ML estimates (not calculations):

| Crystal | Symmetry | System | Method | Remark | Result |
|---|---|---|---|---|---|
| MgHg2ZnTe4 | No. 121 | (001) facet | ML-r2SCAN+rVV10 | - | VBM depth below vacuum 5.51 eV |
| NiGe on top of AlGaN2(000-1) | - | - | ML-r²SCAN | - | interface energy E_int 2.03 J m⁻² |
| PdW23N48 | No. 21 | Va_{Pd} migration, ion charge: 2, path: the easiest | ML-HSE06 on a learned potential's paths | - | diffusion barrier 2.30 eV |
| I41/a HfGeO4(001) on P63/mmc Lu(0001) | - | - | ML-r2SCAN+rVV10 | this method failed a lab check | work of separation 3.90 J m⁻² |
| C6H5K2LiO7 | No. 2 | vacant H site | ML-HSE06 | further charges may be stable | (+/0) thermodynamic transition level above the valence band edge 2.90 eV |
| InB2BiO6 | No. 15 | - | ML-HSE06 | - | predicted band gap 4.80 eV |
| Ca2MnLu2Si3O12(OH) | No. 11 | (20-1) facet, from the bulk band edges | ML-r2SCAN+U | - | VBM depth below vacuum 5.77 eV |
| 1L-TiS3 in contact with Y(10-10) | - | - | ML-r2SCAN+rVV10 | - | work per unit area to rigidly separate the interface 6.31 J m⁻² |
| HfTiSbP | No. 186 | - | ML-r²SCAN | - | predicted band gap 0.00 eV |
| BaSrSc4Pd2O12 | No. 5 | - | ML-r²SCAN | - | CBM effective mass 3.3 m_e |
| Y5IrPd2 | No. 55 | - | ML-r²SCAN | - | heat of formation -0.74 eV per atom |
| amorphous Al72La28 oxide | - | - | ML-r2SCAN+rVV10 | a learned potential made the glass | formation energy relative to the pure elements -3.40 eV per atom |
| LaNb7O19 | No. 150 | - | ML-r²SCAN | - | effective mass of holes 4.1 m_e |
| LiPdSn2 | No. 225 | (210) facet | ML-r2SCAN+rVV10 | - | work function φ 3.96 eV |
| YNbO4 | No. 15 | substitutional F impurity at the O site | ML-HSE06 | further charges may be stable | (0/-) thermodynamic transition level above the valence band edge 4.62 eV |
| amorphous 90.7SiO2-9.3Y2O3 (mol%) | - | - | ML-r²SCAN | a learned potential made the glass | predicted gap with tail states 4.86 eV |
| Mo(HSO3)2 | No. 14 | - | ML-HSE06 | - | high-frequency relative permittivity 3.26 |
| Mo3Sc on a-Al2O3 | - | - | ML-r²SCAN | a learned potential made the glass | unrelaxed Wad 3.25 J m⁻² |
| Cs3YBi2S6 | No. 12 | - | ML-r2SCAN+rVV10 | - | bulk modulus K 44.6 GPa |
| NbO on top of Si(001) | - | - | ML-r²SCAN | - | interface energy E_int -0.13 J m⁻² |
| NiCu3Pb4 | No. 2 | - | ML-r²SCAN | - | bulk modulus K 55 GPa |
| HfSnS4 | No. 10 | - | ML-r2SCAN+rVV10 | - | G-modulus 21.7 GPa |
| HfRh2P2 | No. 74 | - | ML-r²SCAN | - | heat of formation -0.98 eV per atom |
| Rh on a-Al2O3, with 2 interfacial O atoms per nm² | - | - | ML-r²SCAN | a learned potential made the glass | unrelaxed Wad 1.58 J m⁻² |